A fitted model's guesses for known or invented materials (not calculations)

Calculations on a neutral O monovacancy in rhombohedral Ca5Fe2O16Si4 in R-3 (O-rich) with ML-r2SCAN yield an E_f of 4.39 eV.
Calculations on a neutral Ca monovacancy in hexagonal As2CaPt2Zr in P63/mmc (Ca-rich) with ML-r2SCAN yield an E_f of 3.59 eV.
Calculations on a neutral S monovacancy in orthorhombic RbS2SnTeTl in Pnma (S-rich) with ML-r2SCAN+rVV10 yield an E_f of 1.47 eV.
Calculations on a neutral La vacancy in La5Si2As2 in Cmce (La-rich) with ML-r2SCAN+rVV10 yield an E_f of 1.97 eV.
Calculations on a neutral La monovacancy in tetragonal Cu8HfLa16Sn7 in P4/mbm (La-rich) with ML-r2SCAN yield an E_f of 1.45 eV.
Calculations on a neutral Zn monovacancy in hexagonal Mn4Sn3Zn in P-6m2 (Zn-rich) with ML-r2SCAN yield an E_f of 0.94 eV.
With ML-r2SCAN, we obtain for a neutral Cu vacancy in Cu2FeGeSe4 in I-42m (Cu-rich) an E_f of 0.33 eV.
Calculations on a neutral O vacancy in Ba4AlTaO8 in P21 (O-rich) with ML-r2SCAN yield an E_f of 6.25 eV.